Machine-learning estimates, not calculations

* Fm-3m YH2(111) on I41md NbP(001): ML-estimated r²SCAN+rVV10 work of separation per unit area 2.8 J m⁻²
* PbF₂(111) with a Ti₃AlC₂(0001) overlayer: ML-estimated r²SCAN+rVV10 (remark: this method failed a lab check: work of separation) work of separation per unit area 2.5 J m⁻²
* InGaN₂(100) [wurtzite (11-20)] with a V₃B₂(100) overlayer: ML-estimated r²SCAN+rVV10 (remark: this method failed a lab check: work of separation) work of separation per unit area 4.2 J m⁻²
* P-3m1 Sm2O2Se(01-11) on Cmce KO(110): ML-estimated r²SCAN+rVV10 work of separation per unit area 0.8 J m⁻²